Estimates, from a fitted model

For each compound: ML-estimated volume per atom [Å^3]; ML-estimated shear modulus [GPa]; ML-estimated Debye temperature θ_D [kelvins]; ML-estimated highest phonon frequency [cm⁻¹]; ML-estimated incompressibility [GPa]
NaCNi3 (P6/mmm) is 11.52 51 340 710 130
O₂H₄B₄P is 11.61 10.1 350 2900 13.4
Zr₃Li₁₄Rb₂Se₁₄ is 22.3 18.8 250 390 27.8
BaH₄C₅N₂O₅ is 11.23 10.9 290 3000 21.3
triclinic Li₇C₂IO₅ (P1̄) is 12.57 21.2 400 1500 35.7
CoH₁₀C₁₀Se₂Cl₄ is 13.49 5.1 200 3100 11.1
TiK₃P₃NO₉ is 14.59 28.5 410 1200 43.3
Ga₂FeH₄O₄P is 11.70 23.4 370 2400 52
monoclinic Os₂Sr₂Se₃O₂ (P2₁/c) is 19.42 32.8 220 560 78
ScSi₃H₃O₆ is 13.05 23.2 430 2400 33.1
BiRbAs₄O₁₂ is 14.29 32.6 330 960 58
Sr₂Al₁.₂Zn₀.₈O₅ is 13.07 59 450 800 120
NiFeMg₃Nd is 20.0 27.2 280 300 62
CdErRbSe₃ is 29.3 16.2 180 210 28.2
Ba5Si5Ge is 31.1 21.5 230 400 37.6
AsH₁₅C₃Ag₂S₅ is 12.46 6.4 220 2700 14.4